# Surrogate-model predictions for possibly hypothetical materials

Hf2TiBe12C9 (R-3m, rhombohedral) / ML-DFT-r2SCAN / modulus of hydrostatic compression 219 GPa
Ba2NpMoO6 (C2/m) / ML-r²SCAN+U / modulus of hydrostatic compression 135 GPa
NiHfF6 (P-31c, trigonal) / ML-r²SCAN+U / modulus of hydrostatic compression 33 GPa
TaTi23Pd2Pt4Au2 (P4/mmm, tetragonal) / ML-DFT-r2SCAN / modulus of hydrostatic compression 153 GPa
CaLa8Rh4 (C2/m, monoclinic) / ML-DFT-r2SCAN / modulus of hydrostatic compression 27 GPa
Ir3Cu (P63/mmc) / ML-DFT-r2SCAN / modulus of hydrostatic compression 304 GPa
HfScGeC (P-3m1) / ML-DFT-r2SCAN / modulus of hydrostatic compression 134 GPa
LiCa2Si3S8(SH) (P-1, triclinic) / ML-DFT-r2SCAN / modulus of hydrostatic compression 30 GPa